| crystal | space group | system | method | remark | result |
|---|---|---|---|---|---|
| junction between In0.4375Ga0.5625Sb and Al0.5Ga0.5As0.1875Sb0.8125 grown on GaSb(001) | - | - | ML-HSE06 + spin-orbit coupling | this method failed a lab check | valence-band edge of In0.4375Ga0.5625Sb above that of Al0.5Ga0.5As0.1875Sb0.8125 0.42 eV |
| PdCrW2O8 | P4/mmm, No. 123 | - | ML-DFT (PBEsol) | - | E_form -1.74 eV per atom |
| (100)-oriented RbLaZrO4 surface | P-42_1m, No. 113 | from the bulk band edges | ML-DFT (r2SCAN) | - | ionization potential 4.39 eV |
| junction between LaGa0.75Sc0.25O3 and LaAl0.5Sc0.5O3 grown on KTaO3(001) | - | - | an ML model of a dielectric-dependent hybrid + spin-orbit coupling | this method failed a lab check | valence-band edge of LaGa0.75Sc0.25O3 above that of LaAl0.5Sc0.5O3 0.00 eV |
| K2PbMnO4 | P2/m | (11-1) surface | ML-r²SCAN+U | - | ionization potential 3.19 eV |
| InAl7N8 | Cm, No. 8 | Ga_{i} center | an ML model of the study of a defect (r²SCAN, against HSE06's band edges) | further charges may be stable | ΔE_f of the defect at midgap under optimal growth conditions for its formation 6.58 eV |
| (101)-oriented BiAsS4 surface | Ibca, No. 73 | from the bulk band edges | ML-r²SCAN+rVV10 | - | ionization potential 6.16 eV |
| MgNpI6 | P-31m, No. 162 | - | ML-r²SCAN+U+rVV10 | - | effective mass of electrons 13.3 m_0 |
| Au(111) on Mo2B(101) (CuAl2 structure) | - | - | ML-r²SCAN+rVV10 | this method failed a lab check | work of separation 3.34 J/m² |
| CaSe4S4 | P-31m, No. 162 | - | ML-DFT (r2SCAN) | - | E_form -0.34 eV per atom |
| Fddd InOF(101) on Pnma SrHfO3(010) | - | - | ML-r²SCAN+rVV10 | this method failed a lab check | work of separation 1.79 J/m² |
| As(01-12)/1L WS2 | - | - | ML-r²SCAN+rVV10 with HSE06 band edges | this method failed a lab check | Schottky barrier Φ_n 0.65 eV |